{"compound": "InLi₂SbS₄", "space_group": "I4̄2m", "method": "ML-r2SCAN+rVV10", "volume [Å³/atom]": 22.5}